ML-r²SCAN predicts that Pt with Ca in solid solution (900 K) has a free energy of grain boundary segregation of -0.75 eV.
ML-r²SCAN gives NaIO2F2 in Cmcm, #63 a static dielectric constant κ of 6.37.
ML-r²SCAN+rVV10 predicts that amorphous Hf62Zr21Al13La4 oxide (remark: a learned potential made the glass) has an E-modulus of 144 GPa.
ML-r²SCAN gives MgFe4Cu2P3Pt6 in P-1, #2 a formation energy of -0.38 eV atom⁻¹.
ML-r²SCAN+rVV10 gives 1L Bi2Te3 in contact with Ir(111) an energy per unit area to separate the interface into unrelaxed slabs of 1.63 J/m².
ML-r²SCAN gives YPd2Fe2 in P4/nmm, #129 a bulk elastic modulus of 125 GPa.
ML-r²SCAN predicts that a Ca3Ta/a-HfO2 stack (remark: a learned potential made the glass; this method failed a lab check) has an effective work function of 3.24 eV.
ML-r²SCAN+rVV10 predicts that amorphous Al83Ir17 oxide (remark: a learned potential made the glass) has a density of 4.34 g/cm³.
ML-r²SCAN predicts that VW4Mo in P-3m1, #164 has an ωp of 6.70 eV.
ML-r²SCAN predicts that BaTaTi4BiSb2 in P-6m2, #187 has an ωp of 2.18 eV.
ML-r²SCAN+rVV10 predicts that Rb4Li4AgSb2As in Pmm2, #25 has a hole eff. mass of 0.61 m₀.
an ML model of a dielectric-dependent hybrid + SOC predicts that the junction between β-(AlxIn1−x)2O3 (x = 0.75) and β-Al0.75In0.5Ga0.75O3, pseudomorphic on β-In0.5Ga1.5O3(010) (remark: this method failed a lab check) has a conduction band offset of the second layer with respect to the first layer of -0.76 eV.